Within ML-DFT (r2SCAN), dilute-limit Hf incorporation in tetragonal Ge (germanium) in I4₁/amd, No. 141 is found to have an E_sol relative to the pure solute element of 0.25 eV. Within ML-DFT (r2SCAN), monoclinic Ba₄PdAs in P2/m, No. 10 is found to have a G of 5.7 GPa. Within ML-DFT (r2SCAN), hexagonal CsCuSe in P6₃/mmc, No. 194 is found to have an electronic dielectric permittivity ε_el (r2SCAN meta-GGA) of 6.62. Within ML-DFT (r2SCAN), hexagonal SrZrN₂(101̄0) surface in P6̄m2, No. 187 is found to have a surface energy of 1.00 J/m^2. The (110) surface of Rb2Pd3B in P4332 was studied in ML-DFT (r2SCAN), where its workfunction equals 2.02 eV. Pb (001)/SrO-ended cubic perovskite-structured SrTiO₃ (001) was studied in ML-r²SCAN+rVV10 with HSE06 band edges, where its Φ_Bn equals 1.38 eV. VAu5BeSb3 in Cm was studied in ML-r²SCAN+rVV10, where its heat of formation equals -0.04 eV per atom. Within ML-DFT (r2SCAN), amorphous Si61Y26Ta13 oxynitride with 12% N (remark: a learned potential made the glass) is found to have an estimated E_gap (incl. tail states) of 3.48 eV. monoclinic HgSO₄ (mercuric sulfate) in P2/c, No. 13 was studied in ML-HSEsol, where its ε(0) equals 8.1. Within ML-DFT (r2SCAN), amorphous Y53Mg22As18Ta7 oxide (remark: a learned potential made the glass) is found to have an estimated E_gap (incl. tail states) of 3.86 eV. monoclinic Rb₂Zr₂Ti₂Br₉Cl₉ in P2₁/c, No. 14 was studied in ML-r²SCAN+rVV10, where its G equals 7.2 GPa. Within ML-DFT (r2SCAN), orthorhombic La₂ZnAl₃ in Fmmm, No. 69 is found to have a compression modulus of 62 GPa. Within ML-hybrid DFT (HSE06), MgSi24S53 in Cm is found to have an estimated VBM–CBM gap of 2.81 eV. Within ML-r²SCAN+rVV10 with HSE06 band edges, monolayer BiOBr on PdBi2 (remark: this method failed a lab check) is found to have a Φ_Bn of -0.44 eV. Within ML-r²SCAN with HSE06 band edges, interstitial O in YGa3O6 in Ibam (remark: further charges may be stable) is found to have a (1-/0) CTL above the VBM of 2.23 eV. Within ML-r²SCAN with HSE06 band edges, the YPt₂–Si (111) interface (remark: this method failed a lab check) is found to have a Φ_Bn of 0.58 eV. Within ML-DFT (PBEsol), orthorhombic ZrBiCr(110) surface in Imma, No. 74 is found to have a workfunction of 4.08 eV. Within ML-r²SCAN, quasi-harmonic to first order, monoclinic RbGaSbClO₈ in C2/c, No. 15 is found to have an average linear CTE at 300 K (r2SCAN) of 14.6 ppm/°C. orthorhombic BeMnScS₄ in Imma, No. 74 was studied in ML-DFT (r2SCAN) (remark: without LO-TO splitting), where its highest Γ-point phonon frequency equals 481 1/cm. tetragonal FePd (101)/cubic SrF₂ (111) was studied in ML-r²SCAN+rVV10 (remark: this method failed a lab check), where its ideal work of separation equals 0.65 J/m^2. Within ML-r²SCAN with HSE06 band edges, the TiB–AlN (0001̄) interface (remark: this method failed a lab check) is found to have a Φ_Bn of 1.01 eV. cubic Fe (100)/hexagonal Ti₂AlC (0001) was studied in ML-r²SCAN+rVV10 (remark: this method failed a lab check), where its ideal work of separation equals 3.99 J/m^2. Within an ML model of the study of adsorption in HSE06+D4 (starting from r²SCAN's structures), the (110) surface of YAlSb2 in I-42d is found to have an O adsorption energy (HSE06+D4) of -1.17 eV. Within ML-r²SCAN with hybrid band edges, a-Al₀.₈Er₀.₂O₁.₅ on top of 4H-SiC (remark: a learned potential made the glass; this method failed a lab check; 4f levels left out) is found to have an electron tunneling barrier of 0.90 eV.